# Machine-learning estimates for materials that may not exist (not first-principles results)

[ML-r²SCAN] trigonal TlSc2PS2 (P-3m1, trigonal): formation energy from the elements = -1.7 eV per atom
[ML-r2SCAN+rVV10] Bi2GeO5(110) (Cmc21) covered by PtGe2(010) (Pnnm) (remark: this method failed a lab check): W_sep = 1.1 J/m²